Estimated by a model fitted to DFT

ML-predicted r²SCAN+rVV10 run on MgAu (100) deposited on BaSiO3 (001) (remark: this method failed a lab check: work of separation) finished: work of separation = 0.7 J/m²
ML-predicted r²SCAN+rVV10 run on YNi2 (110) deposited on AlAsO4 (10-12) (remark: this method failed a lab check: work of separation) finished: work of separation = 3.4 J/m²